Machine-learning estimates, not calculations

{"formula": "hexagonal LaGa₂(101̄1) on top of rhombohedral Sb₂Te₃(0001)", "xc": "ML-estimated r2SCAN+rVV10", "remark": "this method failed a lab check: work of separation", "work of separation [J/m²]": 0.78}